Cs₂Zr₃Sc₃Ga₆Te₆ (Cm, #8); ML-DFT-HSE06; estimated bandgap: 0.00 eV
HfBe on amorphous Al2O3; ML-DFT-r2SCAN (remark: a learned potential made the glass; this method failed a lab check); effective metal work function: 3.67 eV
Ca₂V₃SbRh₃ (C2/m, #12); ML-DFT-r2SCAN; plasma frequency ωp: 1.90 eV
Sb₂S₃ (P-1, #2); ML-r2SCAN and r2SCAN+rVV10; ε_inf: 6.68
Hf4GeSi3 (P21/m); ML-DFT-r2SCAN; room-temperature resistivity: 21.4 μΩ cm
ErAlRu₃Rh₇ (P6₃mc, #186); ML-DFT-r2SCAN; plasma frequency ωp: 3.41 eV
amorphous Sn₀.₄₅Ti₀.₃₉In₀.₁₆O₁.₉₂; ML-r2SCAN+rVV10 (remark: a learned potential made the glass); per-atom formation energy: -2.39 eV per atom
film of Pnnm CrB₄(001) on R-3m MgAl₂Se₄(0001), lattice match 2; ML-r2SCAN+rVV10 (remark: this method failed a lab check); work of separation W_sep: 0.41 J/m²